Calculated results with some random noise added

A complex of C at an O site and S substituting for O in β-Ga2O3 was studied in approximate HSE06 (remark: the host may rearrange around C_O(+2)), where its binding energy for C_O(+2) + S_O(0) → C_O–S_O(+2) equals 0.79 eV.
Within approximate r2SCAN, the Ag_Ni–V_Ni complex in orthorhombic NiSi is found to have a migration enthalpy (in all three dimensions) of 2.23 eV.